Machine-learning estimates for known or invented materials (not simulated directly).

Calculations on amorphous gallium-silicon-antimony-selenium (4 at.% Ga, 34 at.% Si, 16 at.% Sb and 46 at.% Se) with ML-r2SCAN+D3 (remark: a learned potential made the glass) yield an estimated band gap (tail states excluded) of 1.60 eV.